{"formula": "amorphous Ti58La42 oxide", "xc": "ML-r2SCAN meta-GGA", "remark": "a learned potential made the glass", "εs": 26}